Estimated by a model fitted to DFT

* SiC (space group F-43m), -1 state of vacancy-assisted Co on C sites (with V_C), 3C: surrogate HSE06 rate-limiting migration barrier 4.88 eV
* Al2O3, substitutional Nb on the Al sublattice diffusing with a Al vacancy in charge state -1, θ-phase: ML-estimated HSE06 migration barrier 2.82 eV
* SnO2 (space group P42/mnm), Ba in interstitial configuration [+2], rutile: estimated r2SCAN long-range migration barrier 1.34 eV
* zinc-blende CdTe, interstitially diffusing Mo in charge state +1: estimated r2SCAN migration enthalpy 0.74 eV
* hafnon, HfSiO4, Fe on interstitial sites in the +2 charge state: ML-predicted HSE06 diffusion barrier 0.52 eV
* Si (space group Fd-3m), migration of interstitial Cl, diamond-cubic, charge -1: estimated r2SCAN kinetic barrier to long-range diffusion 1.13 eV
* bcc Mo, Nb on the Mo site paired with a Mo vacancy: ML-predicted r2SCAN migration energy 1.49 eV
* YOF, Pt(i)^+2, rhombohedral: surrogate HSE06 migration enthalpy 1.98 eV